Approximate values: calculated results with some random noise added.

For the vacancy-F pair (VO–FO) in A-type La₂O₃, the complex binding energy for (F_O-Vac_O)³⁻ formed from F_O¹⁻ + Vac_O²⁻ (> 0 is attractive) at the approximate PBE0 level of theory is -0.4 eV.
In this work, the trap depth Ec − Et (2+/3+) for the Li-N pair (Liᵢ–N_O) in m-HfO₂ at the approximate HSE06 hybrid DFT level is 4.8 eV.
The approximate r2SCAN meta-GGA prediction for the lowest obtained energy ΔE_min at 3.8 Å defect spacing and charge -3, measured from the closest-pair configuration of Li on Be's site next to a vacancy of Be in wurtzite BeO (P63mc) (remark: Li_Be–v_Be can rearrange into a lower defect) is about -0.14 eV.
Approximate r2SCAN meta-GGA segregation energy normalized by the number of defects for a Σ11(113) grain boundary in Ir with H in hole 1 and Cl for its tight atom: -1.47 eV.
With the approximate HSE06 hybrid DFT functional, the complex binding energy for neutral defects (> 0 is attractive) for the H-Be pair (Hᵢ–Be_Si) in 4H-SiC (P6₃mc, hexagonal) works out to about 3.95 eV.
For the unrelaxed Wad for amorphous ZrO₂ with a largely disordered AgBa metal gate (remark: a learned potential made the glass), the approximate r2SCAN meta-GGA value is 2.5 J/m^2.
Within the approximate r2SCAN meta-GGA approximation, the energy of segregation to the interface from within GaN for Be in place of Al or Ga at the interface of Al0.25Ga0.75N on GaN(0001) (0.95×10¹⁴ per cm²) takes the value -0.05 eV.
According to approximate HSE06 hybrid DFT, the trap level Et − Ev (0/1+) for the Ti-P pair (TiSi–PSi) in 4H-SiC (P6₃mc, hexagonal) equals about 2.91 eV.
With the approximate r2SCAN meta-GGA functional, the energy of segregation to the interface from within Si₀.₂₅Ge₀.₇₅ for Cu_i at the Ge/Si₀.₂₅Ge₀.₇₅(001) heterointerface (1.59×10¹⁴ cm⁻²) (remark: another sort of site lies lower; the alloy is an ordered stand-in) works out to about 0.0 eV.
System: H_i at the Si/Si₀.₇₅Ge₀.₂₅(001) heterointerface (0.83×10¹⁴ cm⁻²) (remark: the alloy is an ordered stand-in); functional: approximate r2SCAN meta-GGA; energy of segregation to the interface from within Si₀.₇₅Ge₀.₂₅: about -0.10 eV.
With exchange and correlation described by approximate r2SCAN+rVV10 with HSE06 band edges, the conduction band discontinuity ΔEc (positive if higher in SnS) for a bilayer with SnS on top of Cu₂WS₄ is about 0.98 eV.
Within approximate r2SCAN+rVV10 with HSE06 band edges, the valence band discontinuity ΔEv (positive if higher in Mo₀.₅W₀.₅Se₂) for a bilayer with PtSeTe on top of Mo₀.₅W₀.₅Se₂ (remark: this method failed a lab check: barrier for holes) comes to -0.29 eV.
Note that the approximate HSE06 hybrid DFT complex binding energy for (C_Si-Ti_Si)²⁻ formed from C_Si¹⁻ + Ti_Si¹⁻ (> 0 is attractive) for the Ti-C pair (TiSi–CSi) in β-Si₃N₄ (P6₃/m, hexagonal) is about 0.76 eV.
The conduction band discontinuity ΔEc (positive if higher in Mg₀.₀₆₂₅Zn₀.₉₃₇₅O) that approximate HSE06 + spin-orbit coupling assigns to the Mg₀.₃₇₅Zn₀.₆₂₅O/Mg₀.₀₆₂₅Zn₀.₉₃₇₅O heterojunction, (0001) orientation, at the in-plane lattice constant of In₀.₁₂₅Ga₀.₈₇₅N is about -0.43 eV.
Our approximate r2SCAN meta-GGA estimate of the segregation energy from bulk Si for the Ge/Si(110) heterojunction with Ga on an interfacial Ge or Si site (1.59×10¹⁴ cm⁻²) is about -0.44 eV.
The highest saddle-point energy for solute jumps that approximate r2SCAN meta-GGA assigns to Ta migration by the vacancy mechanism in Al (Fm-3m, fcc, on Al's site, paired with a vacancy of Al) is 2.25 eV.
